Estimates for ideal, clean interfaces

At the ML-predicted r2SCAN+rVV10 level, Ag (100) [Fm-3m] on Mo2C (101) [Pbcn] shows an interfacial work of separation of 2.61 J/m^2.
At the ML-predicted r2SCAN+rVV10 level, Nb2Se (001) [C2/m] on TiSi2 (010) [Cmcm] shows an interfacial work of separation of 2.38 J/m^2.
At the ML-predicted r2SCAN+rVV10 level, Fm-3m RbCl(110) on Pm-3m TlBr(110) shows an interfacial work of separation of 0.34 J/m^2.
According to ML-predicted r2SCAN+rVV10, CuI (11-20) [P63mc] on ZnP2 (001) [P43212] has an interfacial work of separation of 0.81 J/m^2.